Surrogate-model predictions

- 3C-SiC (F-43m), Ti-on-Si substitution paired with one Pt atom in place of a host C atom at nearest-neighbour distance: ML-predicted HSE06 complex binding energy, Pt_C(+1) + Ti_Si(0) → Pt_C–Ti_Si(+1) 0.89 eV
- α-Al2O3, nearest-neighbour configuration of the Mg_Al substitutional defect and Lu at a site normally held by Al: ML-estimated HSE06 (remark: shallow levels aren't counted) transition level above valence band (+1/0) 0.39 eV